Neural-network predictions for real and hypothetical materials (not calculations)

Task: estimate the ML-r2SCAN+U and HSE06 result for the iron cobalt palladium fluoride Fe3CoPdF16 in Pc, monoclinic.
Answer: static dielectric constant 8

Q: What does ML-r2SCAN give for Bi3CuSiS7 in P63?
A: The static dielectric constant is 34.

Q: What does ML-r2SCAN+U give for the niobium vanadium oxide NbVO5 in P2_1/c, monoclinic?
A: The static dielectric constant is 41.

Q: What does ML-r2SCAN give for Sr2Ca3Hf3Ti2N10 in P-43m?
A: The static dielectric constant is 44.